largely disordered CuTi on a-ZrO<sub>2</sub> by ML-r2SCAN meta-GGA (remark: a learned potential made the glass) → rigid work of separation 4.10 J m-2
crystalline NbTaN<sub>2</sub> on a-ZrO<sub>2</sub> by ML-r2SCAN meta-GGA (remark: a learned potential made the glass) → rigid work of separation 2.14 J m-2
Sr<sub>3</sub>Pt on a-HfSiO<sub>4</sub>, with 7 interfacial O atoms per nm² by ML-r2SCAN meta-GGA (remark: a learned potential made the glass) → rigid work of separation 2.25 J m-2
crystalline ZrTaC<sub>2</sub> on a-Al<sub>2</sub>O<sub>3</sub>, with 7 interfacial O atoms per nm² by ML-r2SCAN meta-GGA (remark: a learned potential made the glass) → rigid work of separation 1.64 J m-2
LaBa on a-Al<sub>2</sub>O<sub>3</sub> by ML-r2SCAN meta-GGA (remark: a learned potential made the glass) → rigid work of separation 2.49 J m-2
MoMn on a-Al<sub>2</sub>O<sub>3</sub> by ML-r2SCAN meta-GGA (remark: a learned potential made the glass) → rigid work of separation 2.34 J m-2
crystalline HfScN<sub>2</sub> on a-Al<sub>2</sub>O<sub>3</sub> by ML-r2SCAN meta-GGA (remark: a learned potential made the glass) → rigid work of separation 1.70 J m-2
Bi3Y on amorphous HfSiO4 by ML-r2SCAN meta-GGA (remark: a learned potential made the glass) → rigid work of separation 0.78 J m-2
Pb<sub>3</sub>Ir on a-Al<sub>2</sub>O<sub>3</sub> by ML-r2SCAN meta-GGA (remark: a learned potential made the glass) → rigid work of separation 0.24 J m-2
crystalline Hf<sub>3</sub>MoC<sub>4</sub> on a-HfO<sub>2</sub> by ML-r2SCAN meta-GGA (remark: a learned potential made the glass) → rigid work of separation 2.03 J m-2
largely disordered Zr on a-Al<sub>2</sub>O<sub>3</sub>, with 2 interfacial O atoms per nm² by ML-r2SCAN meta-GGA (remark: a learned potential made the glass) → rigid work of separation 3.54 J m-2
Cu<sub>3</sub>V on a-HfO<sub>2</sub> by ML-r2SCAN meta-GGA (remark: a learned potential made the glass) → rigid work of separation 1.53 J m-2